These calculated values have been blurred a little, so none is exact.

Q: What is the approximate r2SCAN+rVV10 unrelaxed work of adhesion for monolayer Sb2Te3 in contact with ZrC(100)? A: 0.5 J/m².
Density functional theory with approximate r2SCAN+rVV10 puts the unrelaxed work of adhesion for monolayer Bi2Se3 in contact with Ta(110) (remark: the sheet didn't stay whole) at about 5.42 J/m².
For a system consisting of largely disordered PdZr on amorphous ZrO2 with 7 O/nm² between them (remark: a learned potential made the glass), the approximate r2SCAN unrelaxed W_sep is about 3.57 J/m².
The approximate r2SCAN number for the unrelaxed W_sep of a largely disordered Ta3Ba/a-ZrO2 gate stack, with 7 O/nm² at the interface (remark: a learned potential made the glass) is about 3.03 J/m².
What does approximate r2SCAN+rVV10 give for the unrelaxed work of adhesion of monolayer BiOI in contact with Tl(0001)? 0.67 J/m².
Entry for Ti3Ni on amorphous Al2O3 (remark: a learned potential made the glass): approximate r2SCAN unrelaxed W_sep = 3.62 J/m².
In the case of a crystalline HfN/a-HfO2 gate stack, with 2 O/nm² at the interface (remark: a learned potential made the glass), the unrelaxed W_sep from approximate r2SCAN is 4.68 J/m².
The table lists the approximate r2SCAN+rVV10 unrelaxed work of adhesion for monolayer MoSSe (Se side down) in contact with AuAl2(111) as 0.32 J/m².
Approximate r2SCAN+rVV10 | monolayer SnSe2 in contact with TiTe2 | unrelaxed work of adhesion | 0.3 J/m²
Approximate r2SCAN+rVV10 puts the unrelaxed work of adhesion for monolayer MoSSe (S side down) in contact with TiSe2 at about 0.37 J/m².
As for NbSb on amorphous Al2O3 (remark: a learned potential made the glass), the unrelaxed W_sep with approximate r2SCAN comes out at 0.09 J/m².
